| formula | space group | functional | static relative permittivity |
|---|---|---|---|
| KNaPdS8O26 | P21/c | ML-r²SCAN | 4.89 |
| Mg2InMoO6 | C2 | ML-r2SCAN+U and HSE06 | 16.8 |